ML estimates.

ML-r2SCAN gives MnFeGe (Fd-3m) a resistivity ρ at 300 K of 45.2 μΩ-cm. ML-PBEsol+SOC predicts that HfMoSb (P-62m) has a resistivity ρ at 300 K of 100 μΩ-cm. ML-PBEsol+SOC predicts that IrIn (P63/mmc) has a resistivity ρ at 300 K of 13.0 μΩ-cm. ML-r2SCAN gives Tl7LiTe (P-6m2) a resistivity ρ at 300 K of 60 μΩ-cm. ML-PBEsol gives YSn4 (Cm) a resistivity ρ at 300 K of 42.8 μΩ-cm. ML-r2SCAN predicts that Sc3AlC3 (Pmma) has a resistivity ρ at 300 K of 27.1 μΩ-cm. ML-r2SCAN gives BaAuGa3 (I4mm) a resistivity ρ at 300 K of 20.7 μΩ-cm. ML-r2SCAN gives Ni27Mo2W (P-3m1) a resistivity ρ at 300 K of 34.3 μΩ-cm. ML-r2SCAN predicts that ordered Pd2Se0.5S0.5 (R-3c) has a resistivity ρ at 300 K of 53 μΩ-cm. ML-r2SCAN predicts that TiNb3 (Immm) has a resistivity ρ at 300 K of 49 μΩ-cm. ML-r2SCAN predicts that Rb2Rh3S6 (C2/m) has a resistivity ρ at 300 K of 241 μΩ-cm. ML-PBEsol predicts that CuSiSe2 (P-3m1) has a resistivity ρ at 300 K of 32.8 μΩ-cm. ML-r2SCAN gives Rh2NiSn (I4/mmm) a resistivity ρ at 300 K of 11.5 μΩ-cm. ML-r2SCAN gives Mg3RhSn3 (P6_3/mmc) a resistivity ρ at 300 K of 29.4 μΩ-cm. ML-r2SCAN gives LaAl6Zn10Cu6Ni6 (P-3m1) a resistivity ρ at 300 K of 12.5 μΩ-cm. ML-r2SCAN gives Th14Sc7Co9Ge15 (P2_1/m) a resistivity ρ at 300 K of 166 μΩ-cm. ML-r2SCAN predicts that Mo5Al3 (P6_3/mcm) has a resistivity ρ at 300 K of 79 μΩ-cm. ML-r2SCAN gives Ti6IrSe5 (C2/m) a resistivity ρ at 300 K of 144 μΩ-cm. ML-r2SCAN predicts that Rh5CdSi (P4/mmm) has a resistivity ρ at 300 K of 25.4 μΩ-cm. ML-r2SCAN predicts that Hf4PdN3 (P63/mmc) has a resistivity ρ at 300 K of 53 μΩ-cm. ML-r2SCAN gives CaTh3N4 (Pm-3m) a resistivity ρ at 300 K of 19.1 μΩ-cm. ML-r2SCAN predicts that ZrPbBi (P4/nmm) has a resistivity ρ at 300 K of 37.5 μΩ-cm. ML-r2SCAN gives TiNb3C2 (P4mm) a resistivity ρ at 300 K of 21.3 μΩ-cm. ML-PBEsol+SOC predicts that Nb4AuC2S (P-6m2) has a resistivity ρ at 300 K of 35.5 μΩ-cm. ML-r2SCAN gives CaGe2Si2 (I4/mmm) a resistivity ρ at 300 K of 23.3 μΩ-cm. ML-PBEsol predicts that CuMo2Pd (Cccm) has a resistivity ρ at 300 K of 13.5 μΩ-cm. ML-PBEsol+SOC gives CrMo3 (Fm-3m) a resistivity ρ at 300 K of 10.0 μΩ-cm. ML-r2SCAN predicts that TiNi3H (Pm-3m) has a resistivity ρ at 300 K of 31.3 μΩ-cm. ML-r2SCAN gives Ti2VAl2 (Pnma) a resistivity ρ at 300 K of 82 μΩ-cm. ML-r2SCAN gives Y5Fe2Al3 (Cmcm) a resistivity ρ at 300 K of 162 μΩ-cm. ML-PBEsol predicts that Sc9Mg3O2 (P-3m1) has a resistivity ρ at 300 K of 72 μΩ-cm. ML-r2SCAN predicts that V2Zn10Cu3Au9 (Cmmm) has a resistivity ρ at 300 K of 28.4 μΩ-cm.